# Surrogate-model predictions for real and hypothetical materials (not calculations)

NaPuV2F8 (Pnma, #62); ML-r²SCAN+U (remark: without LO-TO splitting); highest zone-center phonon 506 cm⁻¹
HfO(SeO3) (Pnma, #62); ML-DFT (r2SCAN) (remark: without LO-TO splitting); highest zone-center phonon 949 cm⁻¹
MgHf4(PO4)6 (R-3, #148); ML-r²SCAN+U (remark: without LO-TO splitting); highest zone-center phonon 1255 cm⁻¹
Ti9AlCo6BiO27 (R32, #155); ML-DFT (r2SCAN) (remark: without LO-TO splitting); highest zone-center phonon 760 cm⁻¹
La2Be2O5 (C2/c, #15); ML-DFT (r2SCAN) (remark: without LO-TO splitting); highest zone-center phonon 836 cm⁻¹
Ga6SnRu2O12F6 (Pmn2_1, #31); ML-DFT (r2SCAN) (remark: without LO-TO splitting); highest zone-center phonon 800 cm⁻¹
LiZnAgPbSe4 (Cm, #8); ML-DFT (r2SCAN) (remark: without LO-TO splitting); highest zone-center phonon 332 cm⁻¹
Ca6VO8 (Fm-3m, #225); ML-DFT (r2SCAN) (remark: without LO-TO splitting); highest zone-center phonon 569 cm⁻¹
LiMn2(PO4)2 (P21); ML-r²SCAN+U (remark: without LO-TO splitting); highest zone-center phonon 1136 cm⁻¹
Li11ZrSb5 (Cm, #8); ML-DFT (r2SCAN) (remark: without LO-TO splitting); highest zone-center phonon 417 cm⁻¹
CaTi3O7 (R-3m, #166); ML-hybrid DFT (HSE06) (remark: without LO-TO splitting); highest zone-center phonon 896 cm⁻¹
MgIrTeO6 (P-31c, #163); ML-DFT (r2SCAN) (remark: without LO-TO splitting); highest zone-center phonon 698 cm⁻¹
PrZnGe (P-6m2); ML-DFT (r2SCAN) (remark: without LO-TO splitting); highest zone-center phonon 234 cm⁻¹
SrBrF3 (P-6m2, #187); ML-PBE0 (remark: without LO-TO splitting); highest zone-center phonon 455 cm⁻¹
Co10Ge3O16 (Cmce, #64); ML-PBEsol+U (remark: without LO-TO splitting); highest zone-center phonon 730 cm⁻¹
SbS2 (P21); ML-r²SCAN+rVV10 (remark: without LO-TO splitting); highest zone-center phonon 447 cm⁻¹